Calculated results with some random noise added

approximate HSE06 predicts that the Y–Lu complex (Y<sub>Hf</sub>–Lu<sub>Hf</sub>) in monoclinic hafnium oxide (remark: the host may rearrange around Lu_Hf–Y_Hf(+1); the host may rearrange around Y_Hf(+1)) has a binding energy (positive = bound) for (Lu<sub>Hf</sub>–Y<sub>Hf</sub>)<sup>•</sup> from Lu<sub>Hf</sub><sup>×</sup> + Y<sub>Hf</sub><sup>•</sup> of 1.31 eV.